Surrogate-model predictions

LuTaO<sub>4</sub>(010) on a SmSI(0001) substrate | estimated r2SCAN+rVV10 | interfacial work of separation 0.22 J/m^2
ThN(100) on a NaNO<sub>3</sub>(10-14) substrate | estimated r2SCAN+rVV10 (remark: this method failed a lab check: work of separation) | interfacial work of separation 3.02 J/m^2
Pm-3m LaMg(110) on P4/nmm BiOI(001) | estimated r2SCAN+rVV10 (remark: this method failed a lab check: work of separation) | interfacial work of separation 0.67 J/m^2
YNiSb(110) on an Ag<sub>3</sub>PS<sub>4</sub>(100) substrate | estimated r2SCAN+rVV10 | interfacial work of separation 1.96 J/m^2
hexagonal Co(10-11) on a V<sub>2</sub>C(010) substrate | estimated r2SCAN+rVV10 | interfacial work of separation 4.54 J/m^2
Nb<sub>2</sub>C(100) on a VH<sub>2</sub>(111) substrate | estimated r2SCAN+rVV10 | interfacial work of separation 2.69 J/m^2
ScNiBi(110) on a PbS(110) substrate | estimated r2SCAN+rVV10 | interfacial work of separation 1.83 J/m^2
Ti<sub>5</sub>Al<sub>2</sub>C<sub>3</sub>(0001) on a CaPtO<sub>3</sub>(010) substrate | estimated r2SCAN+rVV10 (remark: this method failed a lab check: work of separation) | interfacial work of separation 5.81 J/m^2